Values estimated by a neural network for materials that may not exist (not first-principles results):

HfMo3 [Imma] | ML-r2SCAN meta-GGA | ωp 5.68 eV
TaVSe [P4/nmm] | ML-r2SCAN+rVV10 | ωp 2.69 eV